ML-r²SCAN+rVV10 gives the V(Se)⁰ defect in tetragonal LiInSe2 (space group I4_1/amd) (Se-rich regime) a defect formation energy of 2.1 eV.
ML-r²SCAN with HSE06 band edges predicts that a VPt contact on Ge(111) (remark: this method failed a lab check) has an n-type Schottky barrier of 0.7 eV.
ML-r²SCAN+rVV10 gives bilayer Ta2NS2 (remark: this method failed a lab check) an interlayer separation energy of 0.37 J m⁻².
ML-r²SCAN+rVV10 gives triclinic C14H16SnF6N8O6S2 (space group P-1) an estimated E_g of 3.5 eV.